Rough figures, taken from calculations and perturbed at random

## monoclinic HfO2, Al substituting for Hf and substitutional S on the O site side by side
approximate HSE06 results
remark: a level of Al_Hf–S_O may be missing
binding energy (positive if they attract) (Fermi level at mid-gap): 1.4 eV

## hexagonal GaN, silicon at a gallium site next to a N_i interstitial
approximate HSE06 results
binding energy at E_F = the valence band's top: -0.8 eV

## beta-Ga2O3, complex of a H_i interstitial and an extra, interstitial O atom
approximate HSE06 results
binding energy for H_i(+1) + O_i(-2) → H_i–O_i(-1): 1.83 eV

## germanium, F_i interstitial beside Ga at a Ge site
approximate HSE06 results
binding energy (positive if they attract) (between neutral defects): 1.34 eV

## α-quartz SiO2 (space group P3221), Sn substituting for Si with C occupying one O site as its nearest neighbour
approximate HSE06 results
energy gain upon C_O(-1) + Sn_Si(0) → C_O–Sn_Si(-1): 1.65 eV

## 4H-SiC, O replacing a C atom paired with substitutional S on the C sublattice
approximate HSE06 results
charge-neutral pair binding energy: 0.6 eV

## α-Al2O3, nearest-neighbor pair of Si at an Al site and C substituting for Al
approximate HSE06 results
energy lowering upon pairing, C_Al(+1) + Si_Al(+1) → C_Al–Si_Al(+2): 0.71 eV

## 2H-AlN, nearest-neighbor pair of Si on the Al site and a C atom occupying a N site
approximate HSE06 results
binding energy (attraction positive) for C_N(+1) + Si_Al(+1) → C_N–Si_Al(+2): 0.11 eV